# ML estimates for possibly hypothetical materials (not calculations)

When Ge9H7FO4 in Cmc21 is calculated with ML-r²SCAN+rVV10, the effective mass (holes) is 1.43 mₑ. We ran ML-r²SCAN+rVV10 on cubic MgAg(110) on rhombohedral Bi2Te2Se(0001) (remark: this method failed a lab check) and found that its ideal work of separation is 0.60 J/m². When Sr2Mn(RhO3)2 in R3m is calculated with ML-r²SCAN+U and HSE06, the ε(0) is 18.3. We ran ML-r2SCAN on Ba2RuNbO6 in Fm-3m and found that its estimated band gap Eg is 0.00 eV. When Tl3NpO3 in P21/m is calculated with ML-r²SCAN+rVV10, the estimated band gap Eg is 0.00 eV. We ran ML-HSE06 on Te_Hg in BaHgTe2 in I4/mcm (remark: further charges may be stable) and found that its (+/0) CTL above the VBM is 0.43 eV. We ran ML-r²SCAN+rVV10 with HSE06 band edges on Al(111) in contact with SrMoO4(112) and found that its barrier height ΦBn is 0.62 eV. When ordered ZnTe0.8Se0.025S0.175 in P2 is calculated with ML-HSEsol, the ε(0) is 9.9. When Ga16MoGe15Se48(111) surface in P312 is calculated with ML-r2SCAN, the surface energy γ is 0.29 J/m². When BaZr0.75Ti0.25O3/SrTiO3 on SrHfO3(001) is calculated with an ML model of a dielectric-dependent hybrid with spin–orbit coupling (remark: this method failed a lab check), the valence-band edge of BaZr0.75Ti0.25O3 above that of SrTiO3 is -0.59 eV. We ran ML-HSE06 on Na3GaCu2S3O3(11-1) surface in C2/c (from the bulk band edges) and found that its VBM depth below vacuum is 5.19 eV. We ran ML-r2SCAN on Ba2Co3TeRh3Se12 in P4/nmm and found that its estimated band gap Eg is 0.00 eV.